Machine-learning estimates for possibly hypothetical materials (not first-principles results).

crystal; symmetry; method; reflectance at a wavelength of 650 nm [%]
ordered Mg7In0.5Al0.5; P4/mmm; ML-r2SCAN meta-GGA; 89.5
AlPtMg3; C2/m; ML-r2SCAN meta-GGA; 64.9
GaPd3Mg2; Cmmm; ML-r2SCAN meta-GGA; 74.6
Ga2RhIr; P4/mmm; ML-r2SCAN meta-GGA; 46.8
YLaS; P3m1; ML-r2SCAN meta-GGA; 50.7
Ag2PdMgLa; Imm2; ML-r2SCAN meta-GGA; 65.2
AuHfP; P4/nmm; ML-r2SCAN meta-GGA; 48.7
Ge2BiPd6Au3; P-1; ML-r2SCAN meta-GGA; 60.2
Au16Ni3Sr4; P4/mmm; ML-r2SCAN meta-GGA; 60.3
InRhPt2; P6/mmm; ML-r2SCAN meta-GGA; 62.5
MoPdBa2Te4; P42/mcm; ML-r2SCAN meta-GGA; 30.3
BaRh2GeP; Fm-3; ML-r2SCAN meta-GGA; 46.9
YPt6Sr2Si; R-3m; ML-r2SCAN meta-GGA; 51.7
FeTi5Ge; P4/mmm; ML-r2SCAN meta-GGA; 54.6
GaLaHf4; Imm2; ML-r2SCAN meta-GGA; 57.4
SmRh2Zn2C; I4/mmm; ML-r2SCAN meta-GGA; 51.0
Fe4TaC5; R-3m; ML-r2SCAN meta-GGA; 53.0
ZrP3; Pm-3m; ML-r2SCAN meta-GGA; 52.5
InPt3La2Sb4; P-4m2; ML-r2SCAN meta-GGA; 52.1
InZr2Sc; Cmcm; ML-r2SCAN meta-GGA; 57.0
SrBaAg2Bi2; P-3m1; ML-r2SCAN+rVV10; 50.4
Y2PtCu3; Pmm2; ML-r2SCAN meta-GGA; 64.9
SrMg3Sn; P21/m; ML-r2SCAN meta-GGA; 57.9
AsPtZn2; R-3m; ML-r2SCAN meta-GGA; 57.6